Surrogate-model predictions

The N-O pair (N(i)–O(i)) in monoclinic gallium(III) oxide was studied in ML-predicted HSE06 (remark: shallow levels aren't counted), where its trap level Et − Ev (+1/0) equals 2.48 eV. Sc on Hf's site next to Zr on O's site in HfZrO4 (Pc) (an ordered alloy) was studied in ML-estimated HSE06, where its binding energy (energy cost of separating the pair) for neutral defects equals 3.75 eV.